Estimated by a model fitted to DFT

We ran surrogate HSE06 on a strontium–lutetium defect pair (SrHf–LuHf) in ferroelectric orthorhombic HfO2 (remark: shallow levels aren't counted) and found that its transition level above valence band (+1/0) is 0.58 eV. When diffusion of the Cr_C-V_C complex in 3C-SiC (charge state -2) is calculated with ML-predicted HSE06, the migration barrier is 4.51 eV. When S on N's site next to Se on N's site in wurtzite AlN (P63mc) is calculated with estimated HSE06, the binding energy (positive if they attract) (S_N(0) + Se_N(0) → S_N–Se_N(0)) is 0.29 eV. When a tin–beryllium defect pair (SnAl–BeAl) in corundum (Al2O3) is calculated with ML-predicted HSE06 (remark: shallow levels aren't counted), the transition level above valence band (+2/+1) is 0.48 eV.